Machine-learning estimates, not calculations

| Formula | Functional | Remark | Ideal work of separation (W_sep) [J m⁻²] |
|---|---|---|---|
| Fm-3m Rh(111) on Ccce AuSn4(010) | surrogate r²SCAN+rVV10 | - | 2.94 |
| Pm-3m PdCu3(100) on C2/m As2Te3(201) | surrogate r²SCAN+rVV10 | this method failed a lab check: work of separation | 1.54 |
| cubic VN(100) on top of hexagonal CuScO2(11-20) | surrogate r²SCAN+rVV10 | this method failed a lab check: work of separation | 1.28 |
| tetragonal CoPt(001) on top of cubic ZnTe(100) | surrogate r²SCAN+rVV10 | this method failed a lab check: work of separation | 2.09 |
| Pm-3m SrMg(111) on P2/c ScNbO4(110) | surrogate r²SCAN+rVV10 | this method failed a lab check: work of separation | 1.43 |
| Pm-3m YbIn(100) on Im-3m W(111) | surrogate r²SCAN+rVV10 | - | 3.44 |
| orthorhombic Sr2GeSe4(100) on top of orthorhombic Ag2BaSnS4(001) | surrogate r²SCAN+rVV10 | - | 0.43 |
| Fm-3m LiF(100) on F-43m VFeSb(110) | surrogate r²SCAN+rVV10 | - | 0.37 |